Calculated results with some random noise added

Calculations on the W_In-H_i complex in bixbyite In2O3 with approximate HSE06 yield a binding energy for W_In(+3) + H_i(+1) + e⁻ → W_In–H_i(+3) of -0.55 eV.
Calculations on a single B atom replacing Si and one H atom in an interstitial position side by side in 3C-SiC in F-43m with approximate HSE06 yield a binding energy for E_F pinned at mid-gap of 2.42 eV.
With approximate HSE06, we obtain for Ga on Mg's site next to a vacancy of O in rock-salt MgO a binding energy when E_F lies at the valence band's top of -0.75 eV.
With approximate HSE06, we obtain for the Y vacancy paired with an extra H atom between lattice sites at nearest-neighbour distance in cubic Y2O3 in Ia-3 an association energy for v_Y(-3) + H_i(+1) → v_Y–H_i(-2) of 1.76 eV.
Calculations on the Mg_Zn-Si_Zn complex in B4 ZnO with approximate HSE06 yield a binding energy (Fermi level at mid-gap) of 0.28 eV.
With approximate HSE06, we obtain for one Ge atom in place of a host Zr atom immediately neighbouring Y on the Zr sublattice in monoclinic ZrO2 a binding energy (positive if they attract) (Ge_Zr(-2) + Y_Zr(-1) → Ge_Zr–Y_Zr(-3)) of -0.2 eV.
Calculations on O on the N sublattice in the first coordination shell of Li at a site normally held by Ga in wurtzite GaN with approximate HSE06 yield a neutral binding energy of 3.59 eV.
With approximate HSE06, we obtain for La on the Al sublattice and the Ti_Al substitutional defect on neighbouring sites in α-Al2O3 in R-3c a neutral complex dissociation energy of 0.51 eV.
With approximate HSE06, we obtain for Be replacing an In atom next to Cd in place of one In atom in zinc-blende InP in F-43m (remark: the host may rearrange around Be_In–Cd_In(0)) a binding energy (positive if they attract) (between neutral defects) of 0.93 eV.
With approximate HSE06, we obtain for a single Ge atom replacing Ga and Hf on the Ga sublattice on neighbouring sites in β-Ga2O3 a fixed-charge binding energy (q = +2) of -0.54 eV.
Calculations on the B_Ge-Li_i pair in germanium with approximate HSE06 yield a binding energy for all-neutral constituents of 0.85 eV.
Calculations on the first-neighbour pair formed by one Zr atom in place of a host Hf atom and Al occupying one Hf site in ferroelectric orthorhombic HfO2 with approximate HSE06 yield a binding energy of the neutral pair of 0.46 eV.